Estimates, from a fitted model

Table. ML-estimated formation energy [eV per atom].
FeH4NO8S2 (No. 150) -1.24
Cs2I4Pd -1.14
Hf3O12Yb4 -3.81
As4P2Zn3 -0.27
Bi6BaSeO13 -1.39
PdAu2 -0.09
Au2S3 0.00
Ni0.8Sb0.2 (No. 225) -0.17
HoBrO -3.29
GaV5 -0.17
RbGeF3 -2.59
Mg2Tm2Se5 -1.82
Pm-3n GaPd3 -0.51
Pd3Ba5F22 -2.88
SnK2F6 -2.98
Pt0.2Ti0.8H1.5 -0.54
FeSb -0.08
La2Fe 0.02
NaCoPt2 -0.21
F2H8MgO4 -1.59
CeCd3 -0.31
BH3O2 -1.24
BaO6Sr2Te -2.64
Hf2Mg -0.03